Properties predicted by machine learning for possibly hypothetical materials (not first-principles results).

ML-r2SCAN predicts that the (100) surface of LiFeF3 (space group Cmc21) has a surface energy σ of 0.51 J m-2.
ML-HSE06 with spin–orbit coupling gives an Al0.4375Ga0.5625N/In0.125Al0.4375Ga0.4375N heterostructure on a (0001) ZnO substrate (remark: this method failed a lab check) a ΔEc (second layer relative to the first layer) of -0.33 eV.
ML-r2SCAN gives Sc4Si7 (space group P-6m2, No. 187) a formation enthalpy of -0.54 eV per atom.
ML-r2SCAN predicts that Na3ScRh2O6 (space group C2/m, No. 12) has a hole eff. mass of 5.7 m_0.
ML-r²SCAN with HSE06 band edges gives the Sc5Si3/silicon(111) metal-semiconductor junction, with interfacial Se (remark: this method failed a lab check) an electron Schottky barrier of 0.25 eV.
ML-r²SCAN+U on a learned potential's paths gives interstitial O (O_i) diffusion in TlCuO (space group Cmcm, No. 63) (ion charge: 1, path: the easiest) a diffusion barrier of 0.69 eV.
ML-r2SCAN predicts that Sm3Ga5CoCu2Ni3 (space group I-4m2, No. 119) has an ωp of 3.33 eV.
ML-r²SCAN+U predicts that BaLa2Co3O9 (space group P-3, No. 147) has an estimated E_gap of 0.00 eV.